{"compound": "CsUAsO6", "space_group": "P21/c", "system": "(001) surface, from the bulk band edges", "method": "ML-DFT (r2SCAN)", "ionization energy [eV]": 6.49}
{"compound": "a-Al–Ga–O–N (37.2 at.% Al, 7.1 at.% Ga, 34 at.% O and 21.7 at.% N)", "method": "ML-r2SCAN+rVV10", "remark": "a learned potential made the glass", "formation energy [eV/atom]": -2.27}
{"compound": "a-Li–Si–Ge–O (18.3 at.% Li, 17.8 at.% Si, 6.4 at.% Ge and 57.5 at.% O)", "method": "ML-r2SCAN+rVV10", "remark": "a learned potential made the glass", "formation energy [eV/atom]": -2.59}
{"compound": "P63/mmc Ru(0001) on Fm-3m K2Pt(111)", "method": "ML-r2SCAN+rVV10 with HSE06 band edges", "remark": "this method failed a lab check", "electron barrier [eV]": -0.12}
{"compound": "P2/c ScNbO4(110) on Pbcn MgTe2O5(001)", "method": "ML-r2SCAN+rVV10 with HSE06 band edges", "valence offset (film less substrate) [eV]": -2.17}
{"compound": "CuLaSrTeS2(130) surface", "space_group": "Cmcm", "system": "from the bulk band edges", "method": "ML-hybrid DFT (HSE06)", "ionization energy [eV]": 4.46}
{"compound": "CaV2O4 (calcium vanadium oxide)", "space_group": "I4_1/a", "system": "neutral O vacancy defect, in the oxygen-rich limit", "method": "ML-r2SCAN+U", "defect formation energy [eV]": 6.00}
{"compound": "Zn0.9375Cd0.0625Te/In0.625Ga0.375As on AlAs0.5Sb0.5(110)", "method": "ML-HSE06 + SOC", "remark": "this method failed a lab check", "hole barrier from the first layer into the second [eV]": 0.09}
{"compound": "K3ErNb2O8 (potassium erbium niobium oxide)", "space_group": "P-3m1", "method": "ML-DFT (r2SCAN)", "remark": "without LO-TO splitting", "top optical phonon [cm-1]": 931}
{"compound": "TaS2 on AlGaAs2(110)", "method": "ML-DFT (r2SCAN)", "interface energy [J/m²]": 0.36}
{"compound": "ScMn2Ga2", "space_group": "I4/mmm", "system": "Sc and Mn on each other's sites, charge: 0", "method": "ML-DFT (r2SCAN)", "energy to exchange two nearby atoms [eV]": 1.04}
{"compound": "CdAg2SiTe4", "space_group": "I-42m", "method": "ML-r2SCAN+rVV10", "mean lattice thermal conductivity with one isotope of each element at 300 K by the Boltzmann equation in r2SCAN [W/(m K)]": 0.82}
{"compound": "AlAsO4", "space_group": "P2/c", "method": "ML-DFT (r2SCAN)", "static permittivity": 11.0}
{"compound": "Ir4PtGa5", "space_group": "P4/mmm", "method": "ML-DFT (r2SCAN)", "plasma frequency [eV]": 5.30}
{"compound": "Cd3Bi2O6 (cadmium bismuth oxide)", "space_group": "P6_3/mcm", "method": "ML-DFT (r2SCAN)", "estimated band gap [eV]": 2.27}
{"compound": "La-Cu-Zn compound LaCu3Zn2", "space_group": "Cmcm", "system": "(150) face", "method": "ML-r2SCAN+rVV10", "work function [eV]": 3.58}
{"compound": "Ba-In-Sn compound BaIn3Sn", "space_group": "P2_1/c", "method": "ML-DFT (r2SCAN)", "energy of formation [eV/atom]": -0.42}
{"compound": "1L-SnSe2 supported on Os (0001)", "method": "ML-r2SCAN+rVV10", "unrelaxed work of separation [J/m²]": 5.05}
{"compound": "Cd3Nd6O2N2Se6F2(111) surface", "space_group": "P-1", "method": "ML-DFT (r2SCAN)", "remark": "4f levels left out", "ionization energy [eV]": 5.04}
{"compound": "Cu8La6P8O3", "space_group": "C222", "method": "ML-hybrid DFT (HSE06)", "estimated band gap [eV]": 0.00}
{"compound": "MgV2Si2 (magnesium vanadium silicide)", "space_group": "P4/mbm", "method": "ML-DFT (r2SCAN)", "shear modulus [GPa]": 98}
{"compound": "In0.5Al0.5As/Zn0.875Cd0.125S0.625Te0.375 on InP(001)", "method": "ML-HSE06 + SOC", "remark": "this method failed a lab check", "electron barrier from the first layer into the second [eV]": 0.11}
{"compound": "a-SiO2/a-HfO2 interface with Ta–V oxide interlayer (cation ratio 75:25)", "method": "ML-DFT (r2SCAN)", "remark": "a learned potential made the glass; this method failed a lab check; the HfO2 is largely crystalline", "threshold shift [V]": -0.285}
{"compound": "two-layer AgInP2Se6 slab", "method": "ML-r2SCAN+rVV10", "remark": "this method failed a lab check", "work of separation [J/m²]": 0.266}